PtGe/β-Ga2O3(-201) metal-semiconductor junction by ML-DFT (r2SCAN) -> interface energy E_int 1.35 J m-2
Mo2B/AlP(001) metal-semiconductor junction by ML-DFT (r2SCAN) -> interface energy E_int 1.60 J m-2
Pd3B on BeTe(110) by ML-DFT (r2SCAN) -> interface energy E_int 0.66 J m-2
FeB4/SiGe(001) metal-semiconductor junction by ML-DFT (r2SCAN) -> interface energy E_int 1.58 J m-2
PdTe2/GaP(110) metal-semiconductor junction by ML-DFT (r2SCAN) -> interface energy E_int 0.69 J m-2
Nb3Ir on CdSe(0001) by ML-DFT (r2SCAN) -> interface energy E_int 0.66 J m-2
ScGa/InAs(001) metal-semiconductor junction by ML-DFT (r2SCAN) -> interface energy E_int -0.63 J m-2
ZrCr2/GaN(0001) metal-semiconductor junction by ML-DFT (r2SCAN) -> interface energy E_int -0.66 J m-2
Nb5Te4 on Ga2AsP(110) by ML-DFT (r2SCAN) -> interface energy E_int 0.64 J m-2
HfH2/CdTe(001) metal-semiconductor junction by ML-DFT (r2SCAN) -> interface energy E_int 0.72 J m-2
ZrOs/CdS(0001) metal-semiconductor junction by ML-DFT (r2SCAN) -> interface energy E_int -0.09 J m-2
Cd/BP(110) metal-semiconductor junction by ML-DFT (r2SCAN) -> interface energy E_int 1.59 J m-2